| compound | symmetry | system | theory | work function [eV] |
|---|---|---|---|---|
| AuFe2 | P-3m1 | (0001) surface | ML-r2SCAN meta-GGA | 4.53 |